Crystal & Space group & Functional & Remark & Result \\
\hline
Ti4GeSi & P4/mcc & ML-r²SCAN & - & modulus of elasticity in shear 108 GPa \\
Hf2TiPb2Se & Pmmn & ML-LDA & - & E$_{f}$ -0.51 eV atom⁻¹ \\
PrMgGe & P4/nmm & ML-r²SCAN & - & ω$_{p}$ 2.65 eV \\
interface of InAs$_{0.625}$P$_{0.1875}$Sb$_{0.1875}$ with InAs (substrate: In$_{0.375}$Al$_{0.625}$Sb(110)) & - & ML-HSE06 + SOC & this method failed a lab check & valence band offset ΔE$_{v}$ (positive if lower in InAs) 0.09 eV \\
YOF (0001) grown on PdAs$_{2}$ (100) & - & ML-r2SCAN+rVV10 & this method failed a lab check & work of separation (WoS) 0.31 J/m^2 \\
Sn$_{2}$HgAs$_{3}$ & Imm2 & ML-r2SCAN+rVV10 & - & bulk modulus B 54 GPa \\
ScNiCuGa & F$\bar{4}$3m & ML-r²SCAN & - & ω$_{p}$ 5.05 eV \\
DyRuRhSb2 & I-4m2 & ML-r²SCAN & 4f levels left out & predicted E$_{gap}$ 0.00 eV \\